Estimated by a model fitted to DFT

ML-predicted r2SCAN+rVV10 gives orthorhombic HfSi (110) grown on cubic Ta (110) an ideal work of separation of 3.91 J m-2.
ML-predicted r2SCAN+rVV10 predicts that cubic LaMg$_2$ (111) grown on cubic ZrN (100) has an ideal work of separation of 1.7 J m-2.
ML-predicted r2SCAN+rVV10 predicts that rhombohedral La$_4$Ti$_3$O$_{12}$ (01-12) grown on tetragonal InPS$_4$ (100) has an ideal work of separation of 0.41 J m-2.
ML-predicted r2SCAN+rVV10 predicts that In(101) on LaOCl(001) (matlockite structure) (remark: this method failed a lab check: a work of adhesion's change between two substrates) has an ideal work of separation of 0.29 J m-2.
ML-predicted r2SCAN+rVV10 gives tetragonal IrO$_2$ (101) grown on orthorhombic CrB$_4$ (100) an ideal work of separation of 3.69 J m-2.
ML-predicted r2SCAN+rVV10 predicts that orthorhombic IrGe (011) grown on tetragonal MgF$_2$ (101) (remark: this method failed a lab check: work of separation) has an ideal work of separation of 0.44 J m-2.
ML-predicted r2SCAN+rVV10 predicts that hexagonal Zr (0001) grown on tetragonal AgIn$_5$Se$_8$ (001) (remark: this method failed a lab check: work of separation) has an ideal work of separation of 2.65 J m-2.
ML-predicted r2SCAN+rVV10 predicts that P4/mbm V3B2(110) on P4/nmm BaHCl(101) (remark: this method failed a lab check: work of separation) has an ideal work of separation of 1.45 J m-2.
ML-predicted r2SCAN+rVV10 predicts that Fm-3m Xe(110) on Pna21 BeSiN2(100) has an ideal work of separation of 0.21 J m-2.
ML-predicted r2SCAN+rVV10 predicts that R-3m Bi3Se4(0001) on Im-3m W(111) has an ideal work of separation of 2.22 J m-2.
ML-predicted r2SCAN+rVV10 predicts that cubic YZn (111) grown on cubic Cu (100) has an ideal work of separation of 2.95 J m-2.
ML-predicted r2SCAN+rVV10 gives monoclinic ZnAs$_2$ (100) grown on cubic Cu$_3$NbSe$_4$ (100) an ideal work of separation of 0.65 J m-2.
ML-predicted r2SCAN+rVV10 gives P63/mmc Ru(10-10) on Fm-3m K2S(111) (remark: this method failed a lab check: work of separation) an ideal work of separation of 0.87 J m-2.
ML-predicted r2SCAN+rVV10 gives cubic AgI (111)A grown on cubic Be$_2$C (111) an ideal work of separation of 0.45 J m-2.
ML-predicted r2SCAN+rVV10 gives P4/mcc NbTe4(100) on I-4 BAsO4(100) (remark: this method failed a lab check: work of separation) an ideal work of separation of 0.3 J m-2.
ML-predicted r2SCAN+rVV10 predicts that cubic LaCd (100) grown on cubic LaRh$_2$ (111) has an ideal work of separation of 2.78 J m-2.